Machine-learning estimates, not calculations

P63/mmc Ti(0001) on P6/mmm SrPd5(11-21); surrogate r²SCAN+rVV10; work of separation W_sep 4.51 J m⁻²
R-3m NaLuS2(0001) on Pnma YCuS2(001); surrogate r²SCAN+rVV10; work of separation W_sep 0.66 J m⁻²
orthorhombic Ta₃I₇(001) grown on B1 KF(100); surrogate r²SCAN+rVV10; work of separation W_sep 0.14 J m⁻²
enargite-type Cu₃PSe₄(010) grown on tetragonal PtS(112); surrogate r²SCAN+rVV10; work of separation W_sep 0.87 J m⁻²
L12 ScRh₃(100) grown on cubic LaRu₂(100); surrogate r²SCAN+rVV10; work of separation W_sep 4.26 J m⁻²
cubic ZrRu(110) grown on orthorhombic Ca₂Si(100); surrogate r²SCAN+rVV10 (remark: this method failed a lab check: work of separation); work of separation W_sep 1.73 J m⁻²
cubic LiI(100) grown on orthorhombic YF₃(010); surrogate r²SCAN+rVV10; work of separation W_sep 0.45 J m⁻²
film of Ir(111) on LaInO₃(001); surrogate r²SCAN+rVV10 (remark: this method failed a lab check: a work of adhesion's change between two substrates); work of separation W_sep 1.89 J m⁻²
orthorhombic AgCu₂PS₄(010) grown on rhombohedral RbLaO₂(0001); surrogate r²SCAN+rVV10; work of separation W_sep 0.32 J m⁻²
C15 PrPt₂(100) grown on orthorhombic Rb₂Se₃(010); surrogate r²SCAN+rVV10 (remark: this method failed a lab check: work of separation); work of separation W_sep 1.73 J m⁻²
hexagonal LaZn₅(0001) grown on tetragonal HgCdTe₂(001) [zincblende (100)]; surrogate r²SCAN+rVV10 (remark: this method failed a lab check: work of separation); work of separation W_sep 1.12 J m⁻²
orthorhombic Ag₂BaSnS₄(010) grown on orthorhombic MgTi₂O₅(001); surrogate r²SCAN+rVV10; work of separation W_sep 0.38 J m⁻²
tetragonal Sn(100) grown on monoclinic Ag₂SiS₃(101̄); surrogate r²SCAN+rVV10 (remark: this method failed a lab check: work of separation); work of separation W_sep 0.53 J m⁻²
hexagonal MnSb(101̄0) grown on orthorhombic InGaN₂(100) [wurtzite (11-20)]; surrogate r²SCAN+rVV10 (remark: this method failed a lab check: work of separation); work of separation W_sep 1.49 J m⁻²
cubic BaF₂(110) grown on tetragonal BaTiO₃(210); surrogate r²SCAN+rVV10; work of separation W_sep 0.95 J m⁻²
Fm-3m Rb2Se(110) on Pnma NdScO3(100); surrogate r²SCAN+rVV10; work of separation W_sep 0.84 J m⁻²
orthorhombic CaSnO₃(001) grown on orthorhombic La₃TaO₇(001); surrogate r²SCAN+rVV10; work of separation W_sep 1.51 J m⁻²
monoclinic NbSe₃(001) grown on cubic Cs₂PbCl₆(100); surrogate r²SCAN+rVV10 (remark: this method failed a lab check: work of separation); work of separation W_sep 0.19 J m⁻²
hexagonal SrPd₅(112̄1) grown on perovskite Ti₃AlN(110); surrogate r²SCAN+rVV10; work of separation W_sep 4.48 J m⁻²
cubic LaRh₂(111) grown on hexagonal BeO(0001)A; surrogate r²SCAN+rVV10 (remark: this method failed a lab check: work of separation); work of separation W_sep 2.09 J m⁻²
B2 LiTl(110) grown on hexagonal LaZn₅(101̄0); surrogate r²SCAN+rVV10; work of separation W_sep 1.47 J m⁻²
P-6m2 ZrTe(11-20) on Fm-3m Cu(111); surrogate r²SCAN+rVV10; work of separation W_sep 2.03 J m⁻²
Ca(111) on HfSi2(101) (C49 structure); surrogate r²SCAN+rVV10 (remark: this method has passed no lab check, and failed one on pairs that react); work of separation W_sep 2.01 J m⁻²
hexagonal TaSi₂(101̄0) grown on hexagonal Dy(0001); surrogate r²SCAN+rVV10; work of separation W_sep 3.42 J m⁻²